AIS (I$\bar{4}$2d), strontium-for-silver substitution
functional: ML-r²SCAN with HSE06 band edges
remark: further charges may be stable
transition level above valence band (+1/0): 1.44 eV

NaAlO2 (R-3m), Nb on Al's site
functional: ML-r²SCAN with HSE06 band edges
remark: further charges may be stable
transition level above valence band (+1/0): 4.24 eV

Ag$_2$ZnIn$_2$S$_5$ (Cm), thulium-for-zinc substitution
functional: ML-DFT-HSE06
remark: further charges may be stable; 4f levels left out
transition level above valence band (+1/0): 1.24 eV

molybdenum diselenide (P6$_3$/mmc), manganese-for-molybdenum substitution
functional: ML-DFT-HSE06
remark: further charges may be stable
transition level above valence band (+1/0): 0.10 eV

Bi$_3$O$_2$S$_3$ (I4/mmm), carbon-for-oxygen substitution
functional: ML-r²SCAN+rVV10 with HSE06 band edges
remark: further charges may be stable
transition level above valence band (+1/0): 0.41 eV

Er2MoO6 (I41/acd), Mo on Er's site
functional: ML-DFT-HSE06
remark: further charges may be stable; 4f levels left out
transition level above valence band (+1/0): 2.86 eV

Dy$_2$OS$_2$ (P2$_1$/c), fluorine-for-sulfur substitution
functional: ML-DFT-HSE06
remark: further charges may be stable; 4f levels left out
transition level above valence band (+1/0): 3.50 eV

silver tantalate (R$\bar{3}$c), chlorine-for-oxygen substitution
functional: ML-DFT-HSE06
remark: further charges may be stable
transition level above valence band (+1/0): 3.40 eV

BaCa$_5$Te$_6$ (C2/m), lanthanum-for-calcium substitution
functional: ML-DFT-HSE06
remark: further charges may be stable
transition level above valence band (+1/0): 2.25 eV

NaSr$_2$Ca$_2$B$_3$O$_9$ (P312), nitrogen-for-oxygen substitution
functional: ML-r²SCAN with HSE06 band edges
remark: further charges may be stable
transition level above valence band (+1/0): 0.44 eV

CuPN$_2$ (I$\bar{4}$2d), vanadium-for-copper substitution
functional: ML-r²SCAN with HSE06 band edges
remark: further charges may be stable
transition level above valence band (+1/0): 2.61 eV

Tl$_2$Cu$_2$ZrS$_4$ (C2/m), thallium antisite on the sulfur site
functional: ML-DD-RSH-CAM
remark: further charges may be stable
transition level above valence band (+1/0): 1.06 eV

PbCO3 (Pnma), N on O's site
functional: ML-DFT-HSE06
remark: further charges may be stable
transition level above valence band (+1/0): 0.68 eV

lead chromate (Pnma), vacant oxygen site
functional: ML-r²SCAN with HSE06 band edges
remark: further charges may be stable
transition level above valence band (+1/0): 2.55 eV

Ca6HfO8 (Fm-3m), F on O's site
functional: ML-DFT-HSE06
remark: further charges may be stable
transition level above valence band (+1/0): 5.58 eV

Ca$_{23}$CuSn$_4$O$_{32}$ (Amm2), oxygen interstitial
functional: ML-DFT-HSE06
remark: further charges may be stable
transition level above valence band (+1/0): 0.53 eV

CuZn2GaS4 (I-42m), V on Cu's site
functional: ML-DFT-HSE06
remark: further charges may be stable
transition level above valence band (+1/0): 2.26 eV

GaAl2N3 (Cm), O on N's site
functional: ML-DFT-HSE06
remark: further charges may be stable
transition level above valence band (+1/0): 4.40 eV

Cd$_2$Zr$_3$O$_8$ (P6$_3$mc), oxygen interstitial
functional: ML-DFT-HSE06
remark: further charges may be stable
transition level above valence band (+1/0): 1.12 eV

Sr(SCN)2 (C2/c), interstitial N
functional: ML-r²SCAN with HSE06 band edges
remark: further charges may be stable
transition level above valence band (+1/0): 1.32 eV

barium molybdate (I4$_1$/a), interstitial hydrogen
functional: ML-DFT-HSE06
remark: further charges may be stable
transition level above valence band (+1/0): 4.10 eV

Sr$_3$CaO$_4$ (Cmmm), lanthanum-for-calcium substitution
functional: ML-r²SCAN with HSE06 band edges
remark: further charges may be stable
transition level above valence band (+1/0): 4.82 eV

SrCaO2 (I41/amd), O vacancy
functional: ML-DFT-HSE06
remark: further charges may be stable
transition level above valence band (+1/0): 3.93 eV

Cd4 S2 Se1 Te1 (I-42m, no. 121), interstitial hydrogen
functional: ML-DFT-HSE06
remark: further charges may be stable
transition level above valence band (+1/0): 1.60 eV

Ca$_2$LaNbO$_6$ (Fm$\bar{3}$m), fluorine-for-oxygen substitution
functional: ML-DFT-HSE06
remark: further charges may be stable
transition level above valence band (+1/0): 4.05 eV

yttrium orthovanadate (I4$_1$/a), chlorine-for-oxygen substitution
functional: ML-DFT-HSE06
remark: further charges may be stable
transition level above valence band (+1/0): 2.55 eV

Sr$_2$TiSiO$_6$ (P2$_1$2$_1$2$_1$), tellurium-for-oxygen substitution
functional: ML-r²SCAN with HSE06 band edges
remark: further charges may be stable
transition level above valence band (+1/0): 2.27 eV

Ca$_3$MgIn$_2$P$_6$ (C2/c), indium interstitial
functional: ML-r²SCAN+rVV10 with HSE06 band edges
remark: further charges may be stable
transition level above valence band (+1/0): 1.30 eV

Ca3Al5TlF24 (P21/c), Ca on Tl's site
functional: ML-DD-RSH-CAM
remark: further charges may be stable
transition level above valence band (+1/0): 2.10 eV

magnesium germanium nitride (Pna2$_1$), germanium antisite on the nitrogen site
functional: ML-DD-RSH-CAM
remark: further charges may be stable
transition level above valence band (+1/0): 1.98 eV

Ra$_4$SrO$_5$ (I4/m), fluorine-for-oxygen substitution
functional: ML-DFT-HSE06
remark: further charges may be stable
transition level above valence band (+1/0): 3.30 eV

Sr2GdBiO6 (P21/c), Sr on Gd's site
functional: ML-r²SCAN with HSE06 band edges
remark: further charges may be stable
transition level above valence band (+1/0): 0.74 eV